Estimates for ideal, clean interfaces

According to ML-predicted r2SCAN+rVV10, cubic CuAu3(111) covered by cubic Na(111) has a work of separation W_sep of 1.5 J/m2.